Values estimated by a neural network for possibly hypothetical materials.

ML-r2SCAN with HSE06 band edges run on tetragonal Al3Be2BS8 (P-4, tetragonal), Hf_Al, under the most favorable growth conditions for the defect (remark: further charges may be stable) finished: defect formation energy at mid-gap = 1.67 eV
ML-r2SCAN+rVV10 run on Cu3GaO (Pm-3m), (110) surface finished: work function = 4.70 eV